Machine-learning estimates, not calculations

Within ML-predicted r²SCAN+rVV10, cubic SrPd2(111) on a tetragonal Hf2Ge(112) substrate is found to have a separation work of 3.04 J/m2.
Fm-3m Cu(110) on I-42m Ag2ZnSnS4(103) was studied in ML-predicted r²SCAN+rVV10 (remark: this method failed a lab check: work of separation), where its separation work equals 1.79 J/m2.
Pnma Sr3GeO(100) on R-3c Ba3W2O9(01-12) was studied in ML-predicted r²SCAN+rVV10, where its separation work equals 0.84 J/m2.
tetragonal PaAs2(001) on a hexagonal magnesium(0001) substrate was studied in ML-predicted r²SCAN+rVV10, where its separation work equals 1.28 J/m2.
R-3 CrI3(0001) on P-3m1 TiS2(0001) was studied in ML-predicted r²SCAN+rVV10, where its separation work equals 0.28 J/m2.
Within ML-predicted r²SCAN+rVV10, rhombohedral TlErS2(0001) on a trigonal CaMg2As2(10-11) substrate is found to have a separation work of 0.27 J/m2.
Within ML-predicted r²SCAN+rVV10, cubic beryllium sulfide (100) on a tetragonal zirconia(100) substrate is found to have a separation work of 1.97 J/m2.
Fm-3m Co2MnSi(111) on R32 Ni3S2(10-11) was studied in ML-predicted r²SCAN+rVV10, where its separation work equals 2.84 J/m2.